# ML estimates for materials that may not exist (not first-principles results)

Er2Al7ZnMo4 (space group I4/mmm) by ML-DFT-r2SCAN → −ε′/ε″ (633 nm) 0.02
Sr2Eu2Nb3H4Br8F4 (space group P21) by ML-r2SCAN+rVV10 shifted to the HSE06 gap → ideal solar cell efficiency for a 0.5 μm thick absorber with direct absorption only 14.2 %
V8Sc2Ga (space group C2/m) by ML-DFT-r2SCAN → absorption cross section per particle volume (C_abs/V) for a small sphere immersed in water, 700 to 1350 nm 4.27 μm²/μm³
Y2NiCu2 (space group Immm) by ML-DFT-r2SCAN → Re εr at 633 nm wavelength -7.3
AlAu5 (space group Cmmm) by ML-DFT-r2SCAN → interband ε2 averaged over 800–2500 nm 34.2
Pt(111) coating on TiSi-terminated Ti5Si3(10−11) (Mn5Si3 structure) by ML-r2SCAN+rVV10 → metal–substrate distance 1.40 Å
Li3AlN2 (space group P42/mnm) by ML-r2SCAN+SOC → conduction-band spin-splitting coefficient α 0.0000 eV Å
AgInSiSe4 (space group I-4), temperature: 300 K by ML-r2SCAN+rVV10 → heat-capacity-weighted anharmonic linewidth-to-frequency ratio in percent 2.23